Within ML-r²SCAN and r²SCAN+rVV10, Al3GeS4 (P-1) is found to have an ion-clamped dielectric constant of 5.78.